Surrogate-model predictions

rutile-structured RuO$_2$(101)/Al(111) interface by ML-predicted r2SCAN+rVV10 (remark: this method has passed no lab check, and failed one on pairs that react) -> work of separation 3.82 J/m^2
Cmcm LaRh(010) on Pm-3m CuAu3(111) by ML-predicted r2SCAN+rVV10 -> work of separation 2.32 J/m^2
TaAs$_2$(10$\bar{1}$) (C2/m) grown on Ir(100) (Fm$\bar{3}$m) by ML-predicted r2SCAN+rVV10 -> work of separation 3.53 J/m^2
HfO$_2$(110) (polar orthorhombic hafnia type)/Pt(001) interface by ML-predicted r2SCAN+rVV10 (remark: this method failed a lab check: a work of adhesion's change between two substrates) -> work of separation 1.79 J/m^2